Approximate values from a learned model for possibly hypothetical materials

## a-PInON (24.8 at.% P, 11.7 at.% In, 31.8 at.% O and 31.8 at.% N)
ML-r2SCAN+rVV10 results
remark: a learned potential made the glass
modulus of elasticity: 104 GPa

## amorphous Si68Sc20La12 oxynitride with 20% N
ML-HSE06 results
remark: a learned potential made the glass
estimated energy gap including band tails: 4.6 eV

## Pt2CuIn4 [#166], (11-26) surface plane
ML-r2SCAN results
surface energy γ: 1.0 J m-2

## Ca2ZnPt3 [#166]
ML-r2SCAN results
heat of formation: -1.0 eV per atom

## cubic NiAl(110)/tetragonal WO3(001) contact
ML-r2SCAN+rVV10 with HSE06 band edges results
remark: this method failed a lab check
electron Schottky barrier: -0.8 eV

## Ni7RhB4 [#25]
ML-r2SCAN results
estimated VBM–CBM gap: 0.0 eV

## Co [#194], isolated Bi impurity
ML-r2SCAN results
solution energy relative to the elemental solute: 2.7 eV

## Pb0.5Ba0.5SnO3/Bi0.5Y0.5ScO3 heterojunction, coherently strained to (001)-oriented SrTiO3
an ML model of a dielectric-dependent hybrid with spin–orbit coupling results
remark: this method failed a lab check
conduction band discontinuity ΔEc (positive if higher in the second layer): 1.9 eV

## L12 HfIr3(110)/trigonal SrZn2As2(10-11) contact
ML-r2SCAN+rVV10 with HSE06 band edges results
remark: this method failed a lab check
electron Schottky barrier: 0.6 eV

## Cs8Te [#87], (107) surface plane
ML-r2SCAN results
work function Φ: 1.9 eV

## BeCaGeSe4 [P21/m]
ML-r2SCAN+rVV10 results
electron effective mass m*: 0.6 m₀

## GaP0.4375As0.5625/Al0.625In0.375P heterojunction, coherently strained to (001)-oriented GaAs
ML-HSE06 with spin–orbit coupling results
remark: this method failed a lab check
valence band discontinuity ΔEv (positive if higher in the first layer): 0.7 eV

## Ti8PdAu3 [#123], (113) surface plane
ML-r2SCAN results
surface energy γ: 1.9 J m-2

## CaTi4ZnCu9SiAu4 [#189]
ML-r2SCAN results
resistivity ρ at 300 K: 63 micro-ohm cm

## Y9Mg6Sc5Au6 [#1]
ML-LDA results
bulk modulus K: 66 GPa

## ScTi4C4 [#87], (001) surface plane
ML-r2SCAN results
*OH adsorption energy ΔE from r2SCAN: -2.1 eV

## Ba7Gd14TlSbS30 [#149]
ML-HSE06 results
estimated VBM–CBM gap: 1.7 eV

## Ca3Ni2N2S2 [#164]
ML-r2SCAN+rVV10 results
estimated VBM–CBM gap: 0.4 eV

## Mg3B2Se6 [#146]
ML-r2SCAN+rVV10 results
electron effective mass m*: 1.0 m₀

## MgPtTe4 homobilayer
ML-r2SCAN+rVV10 results
remark: this method failed a lab check
separation work: 0.40 J m-2

## Hf on diamond(111)
ML-r2SCAN with HSE06 band edges results
remark: this method failed a lab check
electron Schottky barrier: 4.1 eV

## Sc17LuIr6O36 [#1]
ML-r2SCANh results
estimated VBM–CBM gap: 3.5 eV

## a-SiMgON (32.8 at.% Si, 1.7 at.% Mg, 61.5 at.% O and 3.9 at.% N)
ML-r2SCAN results
remark: a learned potential made the glass
formation energy E_f: -2.8 eV per atom

## Hf2Ta6C7 [#212]
ML-r2SCAN results
heat of formation: -0.8 eV per atom